Estimates for ideal, clean interfaces

compound & method & remark & interfacial work of separation [J/m^2] \\
\hline
C(0001) (P6$_3$/mmc)/TaSi$_2$(10$\bar{1}$0) (P6$_4$22) junction & ML-r²SCAN+rVV10 & - & 0.9 \\
ScSb(100) (Fm$\bar{3}$m)/Au(110) (Fm$\bar{3}$m) junction & ML-r²SCAN+rVV10 & - & 1.7 \\
Sc$_3$InN(110) (Pm$\bar{3}$m)/AlSb(110) (F$\bar{4}$3m) junction & ML-r²SCAN+rVV10 & this method failed a lab check: work of separation & 2.2 \\
Pd$_4$S(110) (P$\bar{4}$2$_1$c)/NiSi$_2$(110) (Fm$\bar{3}$m) junction & ML-r²SCAN+rVV10 & - & 3.4 \\
Os(0001) (P6$_3$/mmc)/Co$_2$MnSi(211) (Fm$\bar{3}$m) junction & ML-r²SCAN+rVV10 & - & 4.8 \\
R32 Ni3S2(10-11) on P63/mmc Ta2GaC(0001) & ML-r²SCAN+rVV10 & - & 3.7 \\
P4/mmm TiAl(101) on P63/mmc Zr(10-11) & ML-r²SCAN+rVV10 & - & 3.5 \\
Zn$_2$SnO$_4$(100) (Imma) [spinel (110)]/NaO(10$\bar{1}$0) (P$\bar{6}$2m) junction & ML-r²SCAN+rVV10 & - & 1.7 \\
P42/nmc Nb4O5(201) on I41md NbP(101) & ML-r²SCAN+rVV10 & - & 2.6 \\
Ga(010) on C(110) (diamond structure) & ML-r²SCAN+rVV10 & this method failed its lab check & 3.2 \\
Ta$_3$B$_2$(110) (P4/mbm)/GeS(100) (Pnma) junction & ML-r²SCAN+rVV10 & this method failed a lab check: work of separation & 2.9 \\
P63/mmc ScTe(10-10) on Pnma IrGe(101) & ML-r²SCAN+rVV10 & - & 1.4 \\
Nb$_2$GaC(0001) (P6$_3$/mmc)/Pt(111) (Fm$\bar{3}$m) junction & ML-r²SCAN+rVV10 & - & 6 \\
Pm-3m CoGa(110) on C2/m Ga2O3(100) & ML-r²SCAN+rVV10 & this method failed a lab check: work of separation & 0.7 \\
YPd$_3$(111) (Pm$\bar{3}$m)/BiTaO$_4$(010) (Pnna) junction & ML-r²SCAN+rVV10 & this method failed a lab check: work of separation & 1.8 \\
Re(10$\bar{1}$0) (P6$_3$/mmc)/BeO(0001)A (P6$_3$mc) junction & ML-r²SCAN+rVV10 & this method failed a lab check: work of separation & 2.6 \\
Cmcm Pd3Te2(110) on Fd-3m Si(111) & ML-r²SCAN+rVV10 & this method failed a lab check: work of separation & 2.5 \\
Sr(001) on SrO(110) (rock salt structure) & ML-r²SCAN+rVV10 & this method failed a lab check: a work of adhesion's change between two substrates & 1.1 \\
Cu(100) (Fm$\bar{3}$m)/ZrO$_2$(210) (Pca2$_1$) junction & ML-r²SCAN+rVV10 & this method failed a lab check: work of separation & 1.2 \\
RuAl(100) (Pm$\bar{3}$m)/Y$_2$C$_3$(100) (I$\bar{4}$3d) junction & ML-r²SCAN+rVV10 & - & 3.9 \\
Fm-3m LiBr(100) on P4/nmm ThOS(001) & ML-r²SCAN+rVV10 & - & 0.8 \\
P21/m Ta2Se3(10-1) on P63/mmc RhTe(10-11) & ML-r²SCAN+rVV10 & - & 0.8 \\
Cr$_3$C(001) (Pnma)/In(001) (I4/mmm) junction & ML-r²SCAN+rVV10 & - & 3 \\
HfTe$_2$(0001) (P$\bar{3}$m1)/Al$_2$O$_3$(100) (C2/m) junction & ML-r²SCAN+rVV10 & this method failed a lab check: work of separation & 0.3 \\